# Properties predicted by machine learning for known or invented materials (not first-principles results)

[ML-GGA-PBEsol] Pa3Ge3AsN8 in P21, #4: formation energy = -0.9 eV per atom